The tabulated ML-estimated polycrystalline bulk modulus of Yb0.02Y1.98O3 is 160 GPa.

NaGaF4    ML-estimated incompressibility    46.2 GPa